Estimated by a model fitted to DFT

* NiSi2, Ga_Ni with a neighbouring V_Ni, fluorite-type: ML-predicted r2SCAN hopping barrier for long-range diffusion 3.41 eV